ML-r²SCAN+rVV10 gives amorphous Hf85Te9Ge6 oxide (remark: a learned potential made the glass) an E of 131 GPa.
ML-r²SCAN+rVV10 predicts that amorphous GaAsSeS (atomic ratio Ga:As:Se:S = 3:67:25:5) (remark: a learned potential made the glass) has an E of 22.4 GPa.
ML-r²SCAN+rVV10 predicts that amorphous Zr–Sn–In–O (23.2 at.% Zr, 8.4 at.% Sn, 2 at.% In and 66.3 at.% O) (remark: a learned potential made the glass) has an E of 133 GPa.
ML-r²SCAN+rVV10 predicts that amorphous SnTeS (atomic ratio Sn:Te:S = 33:50:17) (remark: a learned potential made the glass) has an E of 23.9 GPa.
ML-r²SCAN+rVV10 predicts that amorphous P–Al–B–Sc–O–N (17.6 at.% P, 12.8 at.% Al, 5.2 at.% B, 4.4 at.% Sc, 25.2 at.% O and 34.8 at.% N) (remark: a learned potential made the glass) has an E of 154 GPa.
ML-r²SCAN+rVV10 gives amorphous SbPS (atomic ratio Sb:P:S = 33:11:56) (remark: a learned potential made the glass) an E of 19.2 GPa.
ML-r²SCAN+rVV10 gives amorphous Zn–Si–Sn–O (38.9 at.% Zn, 3.7 at.% Si, 3.7 at.% Sn and 53.7 at.% O) (remark: a learned potential made the glass) an E of 94 GPa.
ML-r2SCAN meta-GGA predicts that NiW glass (atomic ratio Ni:W = 68:32) (remark: a learned potential made the glass; the modulus is about 15% above a fully relaxed glass's) has an E of 170 GPa.
ML-r²SCAN+rVV10 gives amorphous GeTeS (atomic ratio Ge:Te:S = 28:58:14) (remark: a learned potential made the glass) an E of 20.4 GPa.
ML-r²SCAN+rVV10 gives amorphous ScGeTe (atomic ratio Sc:Ge:Te = 8:74:18) (remark: a learned potential made the glass) an E of 61 GPa.
ML-r²SCAN+rVV10 gives amorphous GeAsTeSe (atomic ratio Ge:As:Te:Se = 26:24:32:18) (remark: a learned potential made the glass) an E of 22.3 GPa.
ML-r²SCAN+rVV10 gives amorphous SnCOH (atomic ratio Sn:C:O:H = 64:9:15:12, 1.943 g/cm3) (remark: a learned potential made the glass) an E of 48.6 GPa.
ML-r²SCAN+rVV10 gives amorphous Hf–Zr–Ti–O (25.3 at.% Hf, 4.3 at.% Zr, 3.7 at.% Ti and 66.7 at.% O) (remark: a learned potential made the glass) an E of 147 GPa.
ML-r²SCAN+rVV10 predicts that amorphous Co60Si40 oxide (remark: a learned potential made the glass) has an E of 72 GPa.
ML-r2SCAN meta-GGA gives amorphous Fe65B24Co11 (remark: a learned potential made the glass; the modulus is about 15% above a fully relaxed glass's) an E of 188 GPa.
ML-r²SCAN+rVV10 predicts that amorphous Bi–Nb–O (19 at.% Bi, 15 at.% Nb and 66 at.% O) (remark: a learned potential made the glass) has an E of 57 GPa.